Learned estimates of DFT results for possibly hypothetical materials (not simulated directly):

We ran ML-r2SCAN+rVV10 on the (001) surface of Ge₅B₂Te₈Se in P4/n (from the bulk band edges) and found that its E_vac − E_VBM is 4.95 eV.

When the Re-Mo-Pd-W compound Re₄Mo₂PdW in R3m is calculated with ML-DFT-r2SCAN, the formation energy per atom is 0.03 eV atom⁻¹.

When the Mg-Rh-Al compound Mg₁₄RhAl in P6̄m2 is calculated with ML-DFT-r2SCAN, the shear modulus is 24.7 GPa.

We ran an ML model of a dielectric-dependent hybrid + SOC on the interface of Sr₀.₅Pb₀.₅Ti₀.₇₅Ge₀.₂₅O₃ with NaNbO₃, coherently strained to (001)-oriented NdGaO₃ (remark: this method failed a lab check) and found that its Ec(second layer) - Ec(first layer) is -0.38 eV.

When a neutral vacancy on the iridium sublattice in iridium platinum silicide IrPt₃Si₄ in P2₁/m (Ir-rich) is calculated with ML-DFT-r2SCAN, the energy of formation is 2.49 eV.

We ran ML-r2SCAN+rVV10 with HSE06 band edges on Cd(0001) bonded to SrO(001) and found that its n-type Schottky barrier is 2.29 eV.

We ran ML-DD-RSH-CAM on a nickel dopant on a scandium site in scandium tantalum oxide ScTaO₄ in Pnc2 (remark: further charges may be stable) and found that its (0/-1) CTL above the VBM is 1.72 eV.

We ran ML-r2SCAN+rVV10 on the (101̄0) surface of cobalt antimonide CoSb in P6₃/mmc and found that its surface energy σ is 1.46 J/m2.

When orthorhombic SrCaSn(100) covered by W(100) (Im3̄m) is calculated with ML-r2SCAN+rVV10 with HSE06 band edges (remark: this method failed a lab check), the n-type Schottky barrier is 0.02 eV.

When Ti₂MnSeO₆ in P1 is calculated with ML-r2SCAN+U, the electron band mass is 2.9 m_e.

We ran ML-r2SCANh on Na₁₃Ce₉Pu₃Pt₂S₂₇ in R3̄ (remark: without LO-TO splitting) and found that its highest Γ-point phonon frequency is 307 1/cm.

When a-Ga–Ge–Te (10 at.% Ga, 9 at.% Ge and 81 at.% Te) is calculated with ML-DFT-HSE06 (remark: a learned potential made the glass), the estimated Eg excluding tail states is 1.23 eV.